Machine-learned estimates follow: all values approximate what the named method would give, and none is a calculation or measurement. Some random noise has been added.

In the ML-predicted DFT-r2SCAN description of the a-Zn0.7Zr0.3O1.3/Si (001) interface with a single Zn atom replacing Si (remark: an idealized interface; a learned potential made the glass), the segregation energy (best interface site versus semiconductor bulk, negative values favour pile-up) is 0.13 eV.
What does ML-predicted DFT-r2SCAN give for the relaxed film-substrate work of separation of the Tl (0001)/TaN-terminated Ta2N (11-21) stack with Si at a dose of 4.9e14 cm^-2 between the layers (remark: not checked against measurements)? 1.08 J m-2.
Within the ML-predicted DFT-HSE06 approximation, the association energy (energy released on pairing, with all species neutral) for the Zn adatom next to a single As atom replacing Te in 1L MoTe2 takes the value 1.7 eV.
Note that the ML-predicted DFT-HSE06 stepwise interstitial binding energy for an interstitial O atom bound to the PV cluster in diamond-cubic Ge (remark: all defects neutral) is 1.7 eV.
For a pair made of a Si monovacancy and a Be-on-Si substitution in beta-silicon nitride, ML-predicted DFT-HSE06 gives the binding energy of the complex (neutral pair from neutral constituents, positive if bound) as 2.2 eV.
If ML-predicted DFT-r2SCAN is used for the Gd3Si5 (AlB2 type with ordered vacancies)/SiGe (001) interface with S at a site normally held by Si (remark: an idealized interface), the resulting segregation energy (minimum dopant energy over interface sites minus its energy within the semiconductor) is about -5.1 eV.
Question: For the Be–Se complex (Be_Ge–Se_Ge) in germanium, what is the association energy for neutral pair from neutral constituents (energy released on pairing) in ML-predicted DFT-HSE06? Answer: 2.1 eV.
With the ML-predicted DFT-HSE06 functional, the association energy (energy cost of separating the pair) for neutral defects for the W_{Ti}–W_{Ti} center in rutile titania works out to -0.8 eV.
Applied to the (v_Ge + Cr_Si) complex in zinc-blende Si0.5Ge0.5 (ordered arrangement of the alloy atoms), ML-predicted DFT-HSE06 gives the binding energy (positive if they attract) (between neutral defects) as about 1.8 eV.
